# Output of a DFT surrogate for materials that may not exist (not simulated directly)

## amorphous Al38Hf27Si25Ti10 oxide
ML-r2SCAN+rVV10 results
remark: a learned potential made the glass
E-modulus: 117 GPa

## AuB26N27 (Cm)
ML-HSE results
estimated VBM–CBM gap: 1.8 eV

## LiLa2US6 (P-1)
ML-r²SCAN results
clamped-ion permittivity ε∞ computed with the r2SCAN functional: 6.7

## a-Ti-B (35 at.% B, balance Ti)
ML-r²SCAN results
remark: a learned potential made the glass
density ρ: 4.5 g/cm3

## SnNi(CN)4(111) surface (P42/mcm)
ML-r²SCAN results
surface formation energy: 0.2 J m-2

## Ca3Tb2Y4Ga9Cu18 (P3)
ML-r²SCAN results
intraband plasma frequency: 3.2 eV

## Mg4SnW2O12 (R-3)
ML-r²SCAN results
electronic dielectric constant: 4.3

## non-crystalline Te-Si-Ga (38 at.% Si and 9 at.% Ga, balance Te)
ML-HSE results
remark: a learned potential made the glass
estimated electronic band gap ignoring tail states: 1.7 eV

## P4/nmm ZrS(001) on F-43m VFeSb(110), fit 2
ML-r2SCAN+rVV10 with HSE06 band edges results
remark: this method failed a lab check
n-type SBH: 0.6 eV

## crystalline Ni3Mo gate on a-HfO2
ML-r²SCAN results
remark: a learned potential made the glass
rigid work of separation: 2.3 J m-2

## CH4ON2 (P-421m)
ML-r2SCAN+rVV10 results
effective mass of electrons: 0.8 mₑ

## CdS(0001)–LaGe interface
ML-r²SCAN results
specific interface energy γi: -1.9 J m-2

## TlTcH2Br8 (C2/m)
ML-r2SCAN+rVV10 results
remark: without LO-TO splitting
highest Γ-point phonon frequency: 1271 cm-1

## Ir3Pd gate on a-ZrO2
ML-r²SCAN results
remark: a learned potential made the glass
rigid work of separation: 1.6 J m-2

## K3RbRh4O8 (R-3m), K–Rh antisite pair, charge: 0
ML-r²SCAN results
E_f (close antisite pair): 3.7 eV

## tin(II) sulfide (SnS) (F-43m)
ML-r²SCAN results
αV/3 at room temperature: 11 ppm/°C

## Ti9Ge2N8 (P-3m1), (11-26) surface
ML-r²SCAN results
energy of hydrogen adsorption with the regularized-restored SCAN (r²SCAN) functional: -0.4 eV

## ScCd2 (P6/mmm), (10-11) surface
ML-r2SCAN+rVV10 results
surface formation energy: 1.2 J m-2

## Zn5Ni4BRh2 (I41md), (116) surface
ML-BEEF-vdW, on RPBE's structures results
BEEF-vdW adsorption energy of CO: -1.8 eV

## CaGa2Se2S2 (R-3m), S on Se's site, in the growth that favours it most
ML-r2SCAN+rVV10 with HSE06 band edges results
remark: further charges may be stable
defect formation energy at mid-gap: 0.0 eV

## MnPd6Zn5(010) surface (Cmmm)
ML-r²SCAN results
surface formation energy: 1.5 J m-2

## Pd2TeSe2 (Cm)
ML-r²SCAN results
estimated VBM–CBM gap: 0.0 eV

## Zn3P2TiO10 (P21/c)
ML-r²SCAN results
effective mass of electrons: 11 mₑ

## NbSe2Br2 (P-1)
ML-r2SCAN+rVV10 results
bulk elastic modulus: 26 GPa

## MgOs2In (Fm-3m)
ML-r2SCAN, quasi-harmonic to first order results
r²SCAN orientation-averaged coefficient of linear thermal expansion at room temperature: 11 ppm/°C

## yttrium tantalate (YTaO4) (Pnc2), (010) surface, from the bulk band edges
ML-HSE results
ionization potential (IP): 8.8 eV

## C3H4KN9O3 (P-1)
ML-r2SCAN+rVV10 results
estimated VBM–CBM gap: 2.8 eV

## C11H15NO (C2), (001) surface
an ML model of the study of adsorption in HSE06 (starting from r2SCAN+rVV10's structures) results
HSE06 ΔE_ads(S): 0.7 eV

## Mn in Ag at 800 K
ML-r²SCAN results
intergranular segregation free energy: 0.0 eV

## C17H20N2O(110) surface (P1), from the bulk band edges
ML-r²SCAN results
ionization potential (IP): 5.4 eV

## BeSiAs2 (I-42d), H interstitial defect
an ML model of the study of a defect (r2SCAN+rVV10, against HSE06's band edges) results
remark: further charges may be stable
defect formation energy at mid-gap under the most favorable growth conditions: 2.2 eV

## Sr6CaZr(BO3)6 (R-3), H interstitial defect, Δμ at the growth limit of lowest defect ΔHf
ML-r2SCAN with HSE06 band edges results
remark: further charges may be stable
defect formation energy at mid-gap: 1.3 eV